| Compound | Symmetry | Theory | Remark | Result |
|---|---|---|---|---|
| SMgPd3 | Cmcm | ML-DFT-r2SCAN | - | interband imaginary permittivity ε″ at 1.25 eV 23.0 |
| monoclinic LiAlGeO4 | No. 11 | ML-DFT-r2SCAN | - | birefringence 0.059 |
| P63/mmc Ru(0001) on Cmcm Gd3NbO7(010) | - | ML-r2SCAN+rVV10 with HSE06 band edges | this method failed a lab check; 4f levels left out | hole injection barrier 2.34 eV |
| CaSmMgNbO6 | Pc | ML-DFT-r2SCAN | - | Young's modulus (Y) 218 GPa |